Estimates from a network trained on simulations for real and hypothetical materials:

[ML-r2SCAN+rVV10] amorphous SiO2-La2O3-B2O3 (molar ratio 76.5:19.8:3.7) (remark: a learned potential made the glass): volumetric mass density = 3.81 g/cc
[ML-r2SCAN+rVV10] amorphous Sn0.78In0.16Zn0.06O1.86 (remark: a learned potential made the glass): volumetric mass density = 6.60 g/cc
[ML-r2SCAN meta-GGA] amorphous N47B35Mo18 (remark: a learned potential made the glass): volumetric mass density = 4.54 g/cc
[ML-r2SCAN meta-GGA] amorphous Si46Zr36Nb18 (remark: a learned potential made the glass): volumetric mass density = 5.82 g/cc
[ML-r2SCAN+rVV10] amorphous Al0.43Si0.37La0.2O1.49N0.13 (remark: a learned potential made the glass): volumetric mass density = 3.67 g/cc
[ML-r2SCAN meta-GGA] amorphous Co61Hf26Ta13 (remark: a learned potential made the glass): volumetric mass density = 12.39 g/cc
[ML-r2SCAN+rVV10] amorphous Ca36Si34B30 oxide (remark: a learned potential made the glass): volumetric mass density = 2.59 g/cc
[ML-r2SCAN+rVV10] amorphous Si0.89Hf0.11O0.78N0.81 (remark: a learned potential made the glass): volumetric mass density = 3.53 g/cc
[ML-r2SCAN+rVV10] amorphous In55As32Te13 (remark: a learned potential made the glass): volumetric mass density = 6.37 g/cc
[ML-r2SCAN+rVV10] amorphous ZrO2-HfO2-Al2O3 (molar ratio 49.7:37.3:13) (remark: a learned potential made the glass): volumetric mass density = 6.49 g/cc
[ML-r2SCAN+rVV10] amorphous Si26Sb55Se9Te10 (remark: a learned potential made the glass): volumetric mass density = 5.15 g/cc
[ML-r2SCAN+rVV10] amorphous Si57Ba25Al12B6 oxynitride with 43% N (remark: a learned potential made the glass): volumetric mass density = 3.59 g/cc
[ML-r2SCAN+rVV10] amorphous Al2O3-MgO-Li2O-Ta2O5 (molar ratio 41.7:42.5:11.8:3.9) (remark: a learned potential made the glass): volumetric mass density = 3.33 g/cc
[ML-r2SCAN+rVV10] amorphous Na2O-GeO2-Ta2O5 (molar ratio 49.2:43.8:7) (remark: a learned potential made the glass): volumetric mass density = 4.01 g/cc
[ML-r2SCAN+rVV10] amorphous Si43Se37Ge20 (remark: a learned potential made the glass): volumetric mass density = 3.72 g/cc
[ML-r2SCAN+rVV10] amorphous Al2O3-HfO2-SiO2-TiO2 (molar ratio 22:36.6:29.3:12.2) (remark: a learned potential made the glass): volumetric mass density = 5.06 g/cc
[ML-r2SCAN+rVV10] amorphous Te61Se19Zr11Sb9 (remark: a learned potential made the glass): volumetric mass density = 5.50 g/cc
[ML-r2SCAN+rVV10] amorphous ZrO2-Ta2O5-La2O3-Sc2O3 (molar ratio 62.1:25.5:8.3:4.1) (remark: a learned potential made the glass): volumetric mass density = 6.58 g/cc
[ML-r2SCAN+rVV10] amorphous Y2O3-Sc2O3-Ta2O5 (molar ratio 52:37:11) (remark: a learned potential made the glass): volumetric mass density = 5.22 g/cc
[ML-r2SCAN+rVV10] amorphous Ge46W17Te37 (remark: a learned potential made the glass): volumetric mass density = 6.74 g/cc
[ML-r2SCAN+rVV10] amorphous B0.66Y0.34O1.02N0.32 (remark: a learned potential made the glass): volumetric mass density = 3.53 g/cc
[ML-r2SCAN+rVV10] amorphous Te64As32Ge4 (remark: a learned potential made the glass): volumetric mass density = 5.41 g/cc
[ML-r2SCAN+rVV10] amorphous Se47Sb30Ge23 (remark: a learned potential made the glass): volumetric mass density = 5.12 g/cc
[ML-r2SCAN+rVV10] amorphous Ga0.43Te0.32La0.25O0.66N0.66 (remark: a learned potential made the glass): volumetric mass density = 5.59 g/cc